Mg_Ga in calcium gallate (CaGa2O4) (P21/c) was studied in an ML model of the study of a defect (r2SCAN, against HSE06's band edges, with one trapped carrier's self-interaction removed) (remark: further charges may be stable), where its defect formation energy at mid-gap under the most favorable growth conditions equals 1.31 eV.